CF2 (space group Pnma), at 300 K by ML-r2SCAN -> heat capacity weighted anharmonic linewidth percent of frequency 6.0
La<sub>4</sub>MgSSe<sub>6</sub> (space group No. 186), at 300 K by ML-r2SCAN -> heat capacity weighted anharmonic linewidth percent of frequency 3.6